# Approximate values from a learned model for materials that may not exist

[ML-r2SCAN+rVV10] AlSiSe₃ [P3̄1m, no. 162], Al/Si site exchange, charge: 0: total energy change on exchanging the positions of two nearby atoms = 1.74 eV
[ML-r2SCAN] ordered In₀.₂₅Al₀.₇₅P [P4̄3m, no. 215], Al/In site exchange, charge: 0: total energy change on exchanging the positions of two nearby atoms = -0.10 eV
[ML-r2SCAN] Sr₂CaLa₄Ti₂Rh₂O₁₇ [P1̄, no. 2], Rh/Sr site exchange, charge: 0: total energy change on exchanging the positions of two nearby atoms = 3.36 eV
[ML-r2SCAN+rVV10] Mo2Se3O [P3m1], O and Se on each other's sites, charge: 0: total energy change on exchanging the positions of two nearby atoms = 0.20 eV
[ML-r2SCAN+rVV10] Sc₂Se₃ [Pnma, no. 62], Sc/Se site exchange, charge: 0: total energy change on exchanging the positions of two nearby atoms = 6.73 eV
[ML-r2SCAN+rVV10] Cs8LiGaAs4 [P212121], Cs and Ga on each other's sites, charge: 0: total energy change on exchanging the positions of two nearby atoms = 1.99 eV
[ML-r2SCAN] Y2LaSc4Si4 [Immm], Si and Sc on each other's sites, charge: 0: total energy change on exchanging the positions of two nearby atoms = 3.15 eV
[ML-r2SCAN] Sc₄TiN₅ [C2/m, no. 12], Sc/Ti site exchange, charge: 0: total energy change on exchanging the positions of two nearby atoms = -0.12 eV
[ML-r2SCAN+rVV10] Sr3SnS4 [Pm-3m], Sr and S on each other's sites, charge: 0: total energy change on exchanging the positions of two nearby atoms = 7.96 eV
[ML-r2SCAN] Au₂HgTeSe₄ [Pmn2₁, no. 31], Au/Hg site exchange, charge: 0: total energy change on exchanging the positions of two nearby atoms = 0.36 eV
[ML-r2SCAN] GaTaO4 [P2/c], Ga and Ta on each other's sites, charge: 0: total energy change on exchanging the positions of two nearby atoms = 1.09 eV
[ML-r2SCAN] Mo3Au [Pm-3n], Au and Mo on each other's sites, charge: 0: total energy change on exchanging the positions of two nearby atoms = 0.89 eV
[ML-r2SCAN] Mg₃Ru₂O₇ [I4/mmm, no. 139], Ru/Mg site exchange, charge: 0: total energy change on exchanging the positions of two nearby atoms = 1.02 eV
[ML-r2SCAN+rVV10] ordered GaSb₀.₂₅As₀.₇₅ [P4̄3m, no. 215], As/Sb site exchange, charge: 0: total energy change on exchanging the positions of two nearby atoms = -0.22 eV
[ML-r2SCAN] In₇BSb₈ [F4̄3m, no. 216], B/In site exchange, charge: 0: total energy change on exchanging the positions of two nearby atoms = 1.88 eV
[ML-r2SCAN] WInB [Cmcm, no. 63], In/W site exchange, charge: 0: total energy change on exchanging the positions of two nearby atoms = 3.75 eV
[ML-r2SCAN] Al₆O₃(PO₄)₄ [C2, no. 5], P/Al site exchange, charge: 0: total energy change on exchanging the positions of two nearby atoms = 2.48 eV
[ML-r2SCAN] Be₂AlLa [P4/mmm, no. 123], Al/La site exchange, charge: 0: total energy change on exchanging the positions of two nearby atoms = 2.62 eV
[ML-r2SCAN] YRh2Ga3 [P6/mmm], Rh and Ga on each other's sites, charge: 0: total energy change on exchanging the positions of two nearby atoms = 1.19 eV
[ML-r2SCAN] Zr8Si15 [P21/m], Zr and Si on each other's sites, charge: 0: total energy change on exchanging the positions of two nearby atoms = 2.88 eV
[ML-r2SCAN] YV₆Ge₆ [P6/mmm, no. 191], Y/V site exchange, charge: 0: total energy change on exchanging the positions of two nearby atoms = 3.45 eV
[ML-r2SCAN+rVV10] NaRhS₂ [P3̄m1, no. 164], Rh/S site exchange, charge: 0: total energy change on exchanging the positions of two nearby atoms = 4.55 eV
[ML-r2SCAN] Y₃MgSc₁₁CoRu [P6₃/mmc, no. 194], Sc/Y site exchange, charge: 0: total energy change on exchanging the positions of two nearby atoms = 0.16 eV
[ML-r2SCAN] Ba₆Zn₃Cu₃Se₆S₂O₄ [P4/m, no. 83], Cu/Zn site exchange, charge: 0: total energy change on exchanging the positions of two nearby atoms = 0.32 eV